| formula | functional | remark | work of separation [J m⁻²] |
|---|---|---|---|
| Cmc21 Zn2PN3(100) on Pm-3n V3Ge(110) | ML-r²SCAN+rVV10 | this method failed a lab check | 3.74 |
| rhombohedral KLaS2(10-11)/orthorhombic YBO3(100) junction | ML-r²SCAN+rVV10 | this method failed a lab check | 0.97 |
| cubic InP(110)/cubic NbO(100) junction | ML-r²SCAN+rVV10 | this method failed a lab check | 2.38 |
| cubic PdSb2(111)/cubic InP(110) junction | ML-r²SCAN+rVV10 | this method failed a lab check | 1.37 |
| I4/mmm MoSi2(101) on I-42m Zr3GeO8(001) | ML-r²SCAN+rVV10 | this method failed a lab check | 1.46 |
| cubic KBr(100)/hexagonal MoS2(0001) junction | ML-r²SCAN+rVV10 | this method failed a lab check | 0.23 |
| cubic PrH2(110)/hexagonal SrIn2P2(0001) junction | ML-r²SCAN+rVV10 | this method failed a lab check | 1.69 |
| orthorhombic TcP3(100)/hexagonal BaAl2O4(0001) junction | ML-r²SCAN+rVV10 | this method failed a lab check | 1.11 |
| tetragonal Bi2MgO6(101)/cubic ZnAl2O4(100) junction | ML-r²SCAN+rVV10 | this method failed a lab check | 2.77 |
| hexagonal MoS2(0001)/orthorhombic ZrO2(100) junction | ML-r²SCAN+rVV10 | this method failed a lab check | 0.40 |
| cubic Pt(100)/trigonal SiO2(01-11) junction | ML-r²SCAN+rVV10 | this method failed a lab check | 1.33 |
| hexagonal Al5C3N(0001)/cubic KCl(100) junction | ML-r²SCAN+rVV10 | this method failed a lab check | 0.29 |